Estimates, from a fitted model

Table. ML-estimated Young's modulus [GPa].
Zr0.96Sc0.04C0.91 = 386
Nb0.63V0.37B2 = 556
Pt0.2Rh0.8 = 333
LaCu5 = 85
B2Cd3O9W = 109
HfTiWC3 = 480
ZrTiWC3 = 470
Se3Au2 = 35.7
ZrSiRhNb = 245
HfNbPtTiZrC5 = 324
Tm4CdFe = 82
Rb3FeO3 = 37.2
Fe1.6Ru0.4B = 302
pyrochlore yttrium zirconate = 232
MnNbErIrZrC5 = 283
Ag2GaCoAs2O9 = 88